# Predictions of a model fitted to DFT for materials that may not exist (not first-principles results)

Calculations on Sr3Tm4O9 (R32) with ML-HSE (remark: 4f levels left out) yield a predicted band gap of 4.86 eV.
Calculations on Sc5Sn3As (P6_3/mcm) with ML-HSE yield a predicted band gap of 0.00 eV.
With ML-DD-RSH-CAM with spin-orbit coupling, we obtain for RaNa4Li4HgP4 (P-1) a predicted band gap of 1.65 eV.
With ML-HSE, we obtain for BaLiBe2AlS6 (Cc) a predicted band gap of 3.23 eV.
Calculations on C8H6O5Pb (P21/c) with ML-HSE yield a predicted band gap of 4.23 eV.
Calculations on K2CaSi4O10 (P-1) with ML-HSE yield a predicted band gap of 6.36 eV.
Calculations on Cu3Ca2ScO6 (C2/m) with ML-HSE yield a predicted band gap of 2.76 eV.
With ML-GW (G0W0 from r²SCAN), we obtain for InHfSbS5 (Pbcn) a predicted band gap of 2.22 eV.
With ML-DD-r²SCANH with spin-orbit coupling, we obtain for CdGa4As4Se (R3m) a predicted band gap of 1.12 eV.
Calculations on Ba3Sr2As3 (P6_3/mcm) with ML-HSE yield a predicted band gap of 0.00 eV.
Calculations on Li2VO3(OH) (P2_1) with ML-HSE yield a predicted band gap of 5.56 eV.
Calculations on AgNb3Se6 (P6_3/mcm) with ML-HSE yield a predicted band gap of 0.00 eV.
With ML-HSE, we obtain for Rb3B6H12Se4Br (P63mc) a predicted band gap of 5.62 eV.
Calculations on PrB2O4Cl (P2_1) with ML-HSE (remark: 4f levels left out) yield a predicted band gap of 6.60 eV.
Calculations on TlH2F3 (C2/c) with ML-HSE yield a predicted band gap of 5.99 eV.
With ML-G0W0 with spin-orbit coupling, we obtain for BaNaP15 (P1) a predicted band gap of 2.23 eV.